Task: estimate the ML-r²SCAN+rVV10 result for amorphous Al71Ge16Se13 oxide (remark: a learned potential made the glass).
Answer: formation energy -2.71 eV/atom

Task: estimate the ML-r2SCAN result for one samarium and one silver atom with their lattice sites swapped in SmAg2Si2 (space group I4/mmm, no. 139) (charge: 0).
Answer: energy to exchange two nearby atoms 3.21 eV

Task: estimate the ML-r2SCAN result for the (110) surface of EuMgH4 (space group Cmc21).
Answer: ionization energy 2.65 eV

Task: estimate the ML model of a dielectric-dependent hybrid+SOC result for the KTa₀.₂₅Sb₀.₇₅O₃/SrSnO₃ heterojunction on a (001) SrZrO₃ substrate (remark: this method failed a lab check).
Answer: hole barrier from the first layer into the second 0.35 eV